## Sc2NbBiO7 in Cm, #8, chlorine interstitial defect
an ML model of the study of a defect (r2SCAN, against HSE06's band edges) results
remark: further charges may be stable
defect formation energy at mid-gap under the most favorable growth conditions: 3.12 eV

## PbP2N4 in Pna2_1, #33, nitrogen–lead anti-site defect pair, charge: 0
ML-r2SCAN results
antisite pair formation energy (nearby sites): 7.71 eV

## MgZr12Nb2Al7Cu16 in P-42m
ML-r2SCAN results
unscreened plasma frequency: 2.21 eV

## Al2BiP in I-42d, #122, gold atom occupying a bismuth lattice site
an ML model of the study of a defect (r2SCAN+rVV10, against HSE06's band edges) results
remark: further charges may be stable
defect formation energy at mid-gap under the most favorable growth conditions: 2.11 eV